Machine-learning estimates, not calculations

Task: estimate the surrogate r²SCAN+rVV10 result for CaZnF4(101) with a LiPd(10-11) overlayer (remark: this method failed a lab check: work of separation).
Answer: interfacial work of separation 1.98 J/m²

Task: estimate the surrogate r²SCAN+rVV10 result for FeSe2(010) with a TaSb2(10-1) overlayer (remark: this method failed a lab check: work of separation).
Answer: interfacial work of separation 1.69 J/m²

Task: estimate the surrogate r²SCAN+rVV10 result for Nb5Ge3(101) with a ThN(111) overlayer.
Answer: interfacial work of separation 3.17 J/m²

Task: estimate the surrogate r²SCAN+rVV10 result for SrZnO2(001) with a CsPbCl3(100) overlayer.
Answer: interfacial work of separation 1.24 J/m²

Q: What does surrogate r²SCAN+rVV10 give for TiN(001) on a VN(110) substrate (remark: this method has passed no lab check, and failed one on pairs that react)?
A: The interfacial work of separation is 2.4 J/m².

Task: estimate the surrogate r²SCAN+rVV10 result for NiO(100) with a SrS2(112) overlayer.
Answer: interfacial work of separation 1.1 J/m²

Q: What does surrogate r²SCAN+rVV10 give for Nb(110) on a PdSi(111) substrate (remark: this method has passed no lab check, and failed one on pairs that react)?
A: The interfacial work of separation is 3.8 J/m².

Task: estimate the surrogate r²SCAN+rVV10 result for R-3 BiI3(01-12) on I41/a BaMoO4(001).
Answer: interfacial work of separation 0.35 J/m²

Task: estimate the surrogate r²SCAN+rVV10 result for Cu2CdSiTe4(001) with a LiH(100) overlayer.
Answer: interfacial work of separation 0.57 J/m²

Task: estimate the surrogate r²SCAN+rVV10 result for Pt5Se4(001) with an Y2C(0001) overlayer.
Answer: interfacial work of separation 2.92 J/m²

Q: What does surrogate r²SCAN+rVV10 give for CuMnAs(100) with a CoGe2(110) overlayer?
A: The interfacial work of separation is 2.56 J/m².

Q: What does surrogate r²SCAN+rVV10 give for CdTe(110) with a CaZn2P2(10-11) overlayer?
A: The interfacial work of separation is 0.38 J/m².

Q: What does surrogate r²SCAN+rVV10 give for TiN(100) with a NiSb2(101) overlayer?
A: The interfacial work of separation is 0.96 J/m².

Task: estimate the surrogate r²SCAN+rVV10 result for Pnma Ni3B(011) on Pnma Ni2Ge(001).
Answer: interfacial work of separation 5.02 J/m²

Task: estimate the surrogate r²SCAN+rVV10 result for MgSb2O6(001) with a NaBr(100) overlayer.
Answer: interfacial work of separation 0.54 J/m²

Task: estimate the surrogate r²SCAN+rVV10 result for Ti6O(0001) with a CaTi2O4(001) overlayer.
Answer: interfacial work of separation 3.03 J/m²